the (130) CaFO2Sb surface (No. 63) was studied in ML-r2SCAN+rVV10, where its specific surface energy equals 0.60 J m-2.